Properties predicted by machine learning for possibly hypothetical materials (not simulated directly):

Crystal; Symmetry; Theory; Bulk elastic modulus [GPa]
TlO(OH); Cmc2₁; ML-r²SCAN; 82
LuCoSi4Ge; P4/mmm; ML-r2SCAN+rVV10; 123
KLiTiS₃; C2/c; ML-r²SCAN; 32.5
La₂Co₂Si₄Ni₅RuPt₁₆; Amm2; ML-r²SCAN; 202
TmNiAl; P-62m; ML-r²SCAN; 106
Tb₂FeRuC₂; P4₂/mcm; ML-PBEsol; 150
Sc₂Si₂Se₇; P2₁/c; ML-r²SCAN; 32.3
LiRhSn4; Pnma; ML-r²SCAN; 65